These calculated values have been blurred a little, so none is exact

approximate HSE06 hybrid DFT run on 3C-SiC [F-43m, No. 216], interstitial fluorine diffusion, q = -1 (remark: At the lowest form or the saddle a carrier is only weakly bound, and spreads over much of the supercell; At the highest saddle the closed shell isn't the lowest electronic state) finished: migration barrier (in all three dimensions) = 3.34 eV
approximate r2SCAN meta-GGA run on ZrO2 [P21/c], Zn migration by the interstitial mechanism, monoclinic, charge 0 finished: migration barrier (at least along [0 1 0]) = 3.1 eV
approximate r2SCAN meta-GGA run on tetragonal SnO [P4/nmm, No. 129], interstitial vanadium diffusion, q = +2, unpaired electrons: 3 finished: migration barrier (within the (0 0 1) plane) = 2.09 eV